According to ML-r²SCAN, the (112) surface plane of SrRhIrSi2 (space group I-4m2) has a workfunction of 3.8 eV. At the ML-r²SCAN level, the (001) surface plane of Ni2PdZn3 (space group P4/mmm) shows a workfunction of 4.1 eV.